# Neural-network predictions for real and hypothetical materials (not simulated directly)

[ML-r²SCAN+rVV10] Ho3Cr4BaTe8 (R-3m, rhombohedral): interband ε2 (1.5 eV) = 4.39
[ML-r²SCAN] YSc4Ni5 (R32): states at the Fermi level = 0.660 per eV per atom
[ML-r²SCAN] Ru2NdO5 (Pnma, orthorhombic) (remark: 4f moments left out): magnetisation = 0.001 T
[ML-r²SCAN] AlZn11Y (C2/m, monoclinic): interband ε2 (3 eV) = 19.8
[ML-r²SCAN+rVV10] Sc2Rb6SiAs2S12 (C2, monoclinic): predicted gap slope with log volume = 0.24 eV
[ML-r²SCAN] Rh3RuSr2Si4 (P-4m2, tetragonal): interband ε2 (1.5 eV) = 16.6
[ML-r²SCAN with HSE06 band edges] NbGaSr2O6 (P21/c, monoclinic), Nb vacancy, defect formation energy minimized over growth conditions (remark: further charges may be stable): formation energy with Fermi level at valence band top (charge +2) = 2.73 eV
[ML-r²SCAN] Ag2Sr5 (C2/c, monoclinic): resistivity times mean free path along worst axis = 37.3 ×10⁻¹⁶ Ω m²
[ML-r²SCAN] PdMgF6 (P-31c, trigonal), T/K = 300: frequency below which heat is carried (50%) = 65.1 cm-1
[ML-r²SCAN+rVV10 and r²SCAN] Ga9Sb2AsS9 (Cm, monoclinic): mean longitudinal polar phonon = 35.3 meV
[ML-r²SCAN+rVV10] Cu3Ga3Zn3Ca2Ba (R3m, rhombohedral): interband ε2 (2 eV) = 12.5
[ML-r²SCAN] Pt2Ni5Cu6Y2 (C2/m, monoclinic): daylight through a 10 nm film = 23.4 %
[ML-HSE06] Y2BaSi2O7F2 (P-1, triclinic), Zr-for-Y substitution (remark: further charges may be stable): transition level below conduction band (+1/0) = 1.94 eV
[ML-r²SCAN] Sr8Gd15AuO32 (C2/m): net moment = 0.041 μB per atom
[ML-r²SCAN+rVV10 with HSE06 band edges] orthorhombic AlInN2(010) [wurtzite (10-10)]/trigonal SrMg2N2(10-11), lattice match 3: conduction offset (film less substrate) = -1.17 eV
[ML-r²SCAN] Lu2Cu2Cs (P4/mbm): Young's modulus = 32.6 GPa